Rough figures, taken from calculations and perturbed at random

crystal; space group; case; theory; remark; result
wurtzite AlN; P63mc; Ti_Al-Y_Al complex; approximate HSE06; -; fixed-charge binding energy (q = +1) 0.41 eV
C; -; Ni atom at an interstitial site carrying total charge 0, diamond-cubic; approximate r2SCAN; -; migration barrier (in all three dimensions) 0.23 eV
germanium; -; S_Ge-F_i complex; approximate HSE06; -; binding energy (positive if they attract) (S_Ge(0) + F_i(-1) → S_Ge–F_i(-1)) 0.47 eV
SiC; F-43m; migration of interstitial nitrogen, 3C, charge +1, unpaired electrons: 2; approximate r2SCAN; "If the spin changes on the way, to 0 unpaired electrons, the barrier in r2SCAN could be as low as 1.42 eV; If the spin changes on the way, to 0 unpaired electrons, the barrier in HSE06 could be as low as 1.19 eV"; migration barrier (in all three dimensions) 2.66 eV
zinc-blende InP; -; one Cd atom in place of a host In atom adjacent to substitutional Cd on the In site; approximate HSE06; the host may rearrange around Cd_In–Cd_In(+1); +1/-1 level relative to the VBM 0.42 eV
HfO2; -; Si_Hf–V_Hf complex, q = -4, monoclinic; approximate r2SCAN; -; activation energy for migration (along [1 -1 -1]) 4.88 eV
rutile GeO2; -; interstitial Si atoms with charge +4; approximate r2SCAN; -; diffusion barrier (along [0 0 1]) 0.84 eV
β-Ga2O3; -; complex of a vacancy left by a missing O atom and substitutional C on the O site at nearest-neighbour separation; approximate HSE06; -; binding energy of the complex formed via C_O(0) + v_O(+2) → C_O–v_O(+2) 0.66 eV
theta-Al2O3; -; complex of gallium replacing an aluminum atom and substitutional hafnium on the aluminum sublattice; approximate HSE06; -; binding energy with the Fermi level at the valence band's top 0.32 eV
monoclinic ZrO2; -; substitutional Sc on the Zr site and Hf occupying one Zr site side by side; approximate HSE06; -; binding energy of the pair in charge state 0 0 eV
alpha-SnO; -; one K atom in place of a host Sn atom in the first coordination shell of a single In atom replacing Sn; approximate HSE06; -; binding energy (positive if they attract) (In_Sn(-1) + K_Sn(-1) → In_Sn–K_Sn(-2)) 0 eV
hexagonal La2O3; P-3m1; N on O's site next to a vacancy of La; approximate HSE06; -; binding energy of the complex formed via N_O(-1) + v_La(-3) → N_O–v_La(-4) -1.13 eV
hexagonal GaN; -; Mn on Ga's site next to interstitial H; approximate HSE06; -; fixed-charge binding energy (q = +1) 0.66 eV
C-type Y2O3; -; germanium at an yttrium site next to an yttrium vacancy; approximate HSE06; "Ge_Y–v_Y(-4) may not be converged; some electrons of Ge_Y(-3) may be the host's own"; Fermi-level-dependent binding energy at the conduction band's bottom -1.31 eV
zinc-blende GaAs; -; Be at a Ga site next to a Be atom occupying a Ga site; approximate HSE06; -; pair binding energy for a Fermi level at the conduction band's bottom -0.21 eV
MoS2; P63/mmc; interstitial Mg diffusion, bulk 2H, charge +2; approximate r2SCAN; -; migration barrier (within the (0 0 1) plane) 0.97 eV
2H-WSe2; -; Cl on Se's site next to a vacancy of W; approximate HSE06; "Cl_Se–v_W(-3) may not be converged; at or just beyond a band edge in HSE06"; -2/-3 ionization level above the VBM 1.5 eV
InGaZnO4; P2/m; Al on Zn's site next to Si on Ga's site, an ordered alloy; approximate HSE06; -; association energy for Al_Zn(+1) + Si_Ga(+1) → Al_Zn–Si_Ga(+2) -0.27 eV
sinoite (Si2N2O); -; Al substituting for Si directly beside the V_N defect; approximate HSE06; "Al_Si–v_N(+2) can rearrange into a lower defect; Al_Si–v_N can rearrange into a lower defect"; (+2/0) level measured from the valence band maximum 1.27 eV
tetragonal SrTiO3; I4/mcm; one H atom in an interstitial position adjacent to an interstitial H atom; approximate HSE06; "sensitive to the host's soft mode; the perfect host can distort, which the reference lacks"; Fermi-level-dependent binding energy at mid-gap 0.13 eV
WS2; P63/mmc; interstitially diffusing Ag, q = +1, bulk 2H; approximate r2SCAN; -; migration barrier (within the (0 0 1) plane) 0.25 eV
rhombohedral LaAlO3; -; vacancy of Al next to a vacancy of O; approximate HSE06; -; -1/-2 ionization level above the VBM 4.29 eV
ZnTe; F-43m; Mn migration by the interstitial mechanism, zinc-blende, charge +1, unpaired electrons: 4; approximate r2SCAN; -; diffusion barrier (in all three dimensions) 0.55 eV
bixbyite In2O3; -; substitutional Hf on the In sublattice next to Mo in place of one In atom; approximate HSE06; -; binding energy of the neutral pair 0.12 eV
α-quartz SiO2; -; nearest-neighbour configuration of P occupying one Si site and the Si vacancy; approximate HSE06; -; binding energy in the neutral charge state 4.68 eV
HfZrO4; Pc; nearest-neighbor pair of F on the O site and C replacing an O atom, an ordered alloy; approximate HSE06; -; fixed-charge binding energy (q = -2) 0.51 eV
Cu2O; Pn-3m; migration of interstitial Ni, cuprite, charge +1, unpaired electrons: 1; approximate HSE06; -; migration barrier (in all three dimensions) 0.12 eV
Sc2O3; Ia-3; Pd migration by the interstitial mechanism, bixbyite, charge 0; approximate r2SCAN; -; migration energy (in all three dimensions) 0.45 eV
Y3Al5O12; Ia-3d; interstitial Au, q = +1, garnet; approximate HSE06; -; kinetic barrier to long-range diffusion (in all three dimensions) 1 eV